ML estimates for possibly hypothetical materials (not first-principles results):

Calculations on Be8Ga2Te3Se6S2 (R3m) with ML-r²SCAN and r²SCAN+rVV10 yield a refractive index (RI) of 2.53. With ML-HSE06, we obtain for strontium yttrium oxide (Ama2) a refractive index (RI) of 1.91. With ML-PBE0, of the electrons alone, at long wavelengths, we obtain for Co(IO3)2·4H2O (P21/c) a refractive index (RI) of 1.73. Calculations on platinum disulfide (Pnma) with ML-r2SCAN yield a refractive index (RI) of 3.92. Calculations on Hf3Ti3Sn2Te8O8 (P-1) with ML-r2SCAN yield a refractive index (RI) of 3.24. With ML-r²SCAN+U, we obtain for Ca4NiO6 (R-3c) a refractive index (RI) of 2.24. Calculations on Na2SnS2 (P-3m1) with ML-r²SCAN, of the electrons alone, at long wavelengths yield a refractive index (RI) of 2.55. With ML-PBEsol, we obtain for gadolinium aluminate (Pnma) a refractive index (RI) of 2.14. With ML-HSE06, we obtain for RbVOF3 (Pbam) a refractive index (RI) of 1.530. Calculations on Sr3MgNb2O9 (P-3m1) with ML-HSE06, of the electrons alone, at long wavelengths yield a refractive index (RI) of 2.01. With ML-HSE06, we obtain for lanthanum oxyselenide (P-3m1) a refractive index (RI) of 2.22. Calculations on Cu2VO3(AsO4) (Cm) with ML-r²SCAN and HSE06 yield a refractive index (RI) of 1.96.